Predictions of a model fitted to DFT for possibly hypothetical materials.

Within ML-r2SCAN meta-GGA, V6SiP2Se3 (Ima2) is found to have a shear modulus G of 69 GPa.